Estimates from a network trained on simulations for real and hypothetical materials

We ran ML-r2SCAN, against HSE06's band edges on Sr in an interstitial position in Sc₂Si₂O₇ (space group Fd-3m, No. 227) and found that its depth of the deepest CTL from the closest band edge is 1.45 eV. When Na in an interstitial position in MgBeZn₂Se₄ (space group I-42m, No. 121) is calculated with ML-r2SCAN+rVV10, against HSE06's band edges, the depth of the deepest CTL from the closest band edge is 0.333 eV. When W on P's site in SbPS3 (space group Pnma) is calculated with ML-r2SCAN+rVV10, against HSE06's band edges, the depth of the deepest CTL from the closest band edge is 0.82 eV. We ran ML-r2SCAN, against HSE06's band edges on interstitial H in MgTe (space group F-43m) and found that its depth of the deepest CTL from the closest band edge is 1.53 eV. When H in an interstitial position in TiSn₃O₈ (space group Immm, No. 71) is calculated with ML-r2SCAN, against HSE06's band edges, the depth of the deepest CTL from the closest band edge is 0.62 eV. We ran ML-r2SCAN, against HSE06's band edges on a Ni substitutional on Sn in Be₂Sn₂AsP₃ (space group C2, No. 5) and found that its depth of the deepest CTL from the closest band edge is 0.49 eV. We ran ML-r2SCAN, against HSE06's band edges on a Rh-on-La antisite defect in La₃RhO₆ (space group R-3, No. 148) and found that its depth of the deepest CTL from the closest band edge is 1.40 eV. We ran ML-r2SCAN+rVV10, against HSE06's band edges on H in an interstitial position in BiOS (space group I4/mmm, No. 139) and found that its depth of the deepest CTL from the closest band edge is 0.158 eV. When a Sn substitutional on Ga in ordered Ga₀.₇₅Al₀.₂₅As (space group P-43m, No. 215) is calculated with ML-r2SCAN+rVV10, against HSE06's band edges, the depth of the deepest CTL from the closest band edge is 0.199 eV. When H in an interstitial position in ordered AlAs₀.₅P₀.₅ (space group P-4m2, No. 115) is calculated with ML-r2SCAN, against HSE06's band edges, the depth of the deepest CTL from the closest band edge is 0.76 eV. We ran ML-r2SCAN, against HSE06's band edges on a W substitutional on Zn in Rb₂Zn₂O₃ (space group P2₁/m, No. 11) and found that its depth of the deepest CTL from the closest band edge is 1.00 eV. When N in an interstitial position in Ag₂CuPS₄ (space group I-4, No. 82) is calculated with ML-r2SCAN, against HSE06's band edges, the depth of the deepest CTL from the closest band edge is 1.03 eV.